Neural-network predictions for known or invented materials:

Q: What does ML-HSE06 with spin-orbit coupling give for Zn3Si3Ag6Te2S4O6 (R3)?
A: The predicted E_g is 1.79 eV.

Task: estimate the ML-r²SCAN result for Si and Te on each other's sites in TeSiSe (P4/nmm) (charge: 0).
Answer: swap energy ΔE_swap for two nearby atoms 2.95 eV

Q: What does ML-r2SCAN with HSE06 band edges give for LaPt5 on top of Si(110), with segregated P (remark: this method failed a lab check)?
A: The φ_Bn is 0.54 eV.

Task: estimate the ML-r2SCAN with HSE06 band edges result for H_{i} in Ba3BiO3Cl3 (P-1) (at the defect's most favorable μ limit) (remark: further charges may be stable).
Answer: defect formation energy with E_F halfway between the VBM and CBM 0.93 eV

Q: What does ML-r2SCAN+rVV10 give for Ta3Ga7AsN7 (R-3m) (remark: without LO-TO splitting)?
A: The maximum zone-center phonon frequency (no LO-TO splitting) is 695 1/cm.

Q: What does ML-r2SCAN+rVV10 give for the CaAgTeF (011) surface (Cmcm)?
A: The IP is 4.66 eV.

Q: What does an ML model of a dielectric-dependent hybrid with spin–orbit coupling give for K0.5Ag0.5SbO3/CaZr0.75Ti0.25O3 on PbSnO3(001) (remark: this method failed a lab check)?
A: The conduction band offset of CaZr0.75Ti0.25O3 with respect to K0.5Ag0.5SbO3 is 3.06 eV.

Q: What does an ML model of the study of adsorption in HSE06 (starting from r2SCAN's structures) give for the W3Pt2Si4 (100) surface (C2)?
A: The H adsorption energy (HSE06) is -0.64 eV.